Estimates for ideal, clean interfaces

[surrogate r²SCAN+rVV10] I41md NbP(001) on Pnma SrIn2O4(001) (remark: this method failed a lab check: work of separation): work of separation = 2.6 J/m²
[surrogate r²SCAN+rVV10] Immm V3B4(001) on P42/mnm Ti2N(110): work of separation = 5.2 J/m²
[surrogate r²SCAN+rVV10] ZrPtGe(100)/titanium disilicide (010) (Cmcm): work of separation = 3.6 J/m²
[surrogate r²SCAN+rVV10] Pm-3m Sc3InN(110) on Pm-3m HoHg(111): work of separation = 2.3 J/m²
[surrogate r²SCAN+rVV10] HfMo2(111)/rubidium sulfide (111) (remark: this method failed a lab check: work of separation): work of separation = 1.6 J/m²
[surrogate r²SCAN+rVV10] F-43m AlP(110) on Cmcm MgTi2O5(110): work of separation = 1.3 J/m²
[surrogate r²SCAN+rVV10] zinc gallate (111)/hexagonal copper aluminum oxide (11-20): work of separation = 1.9 J/m²
[surrogate r²SCAN+rVV10] Sc5Si3(0001)/cadmium bromide (0001) [4H polytype] (remark: this method failed a lab check: work of separation): work of separation = 1.2 J/m²
[surrogate r²SCAN+rVV10] Ca3BiN(100)/lutetium nitride (100): work of separation = 1.1 J/m²
[surrogate r²SCAN+rVV10] NbPd3(101)/ruthenium diboride (100): work of separation = 4.7 J/m²
[surrogate r²SCAN+rVV10] cesium(110)/tantalum nitride (10-10) (P-6m2): work of separation = 1.1 J/m²
[surrogate r²SCAN+rVV10] gold(111)/Zr3AlN(001): work of separation = 3.3 J/m²
[surrogate r²SCAN+rVV10] TmTl(110)/RbNdO2(10-14) (remark: this method failed a lab check: work of separation): work of separation = 1 J/m²
[surrogate r²SCAN+rVV10] TiRe(111)/Ti2GaN(10-10): work of separation = 2.8 J/m²
[surrogate r²SCAN+rVV10] niobium phosphide (101)/lithium sulfide (111) (remark: this method failed a lab check: work of separation): work of separation = 0.5 J/m²
[surrogate r²SCAN+rVV10] niobium digermanide (0001)/Nb3Au(111): work of separation = 3.7 J/m²